## non-crystalline Ge$_{0.12}$As$_{0.64}$Te$_{0.24}$
ML-r2SCAN+D3 results
remark: a learned potential made the glass
formation energy: 0.10 eV atom⁻¹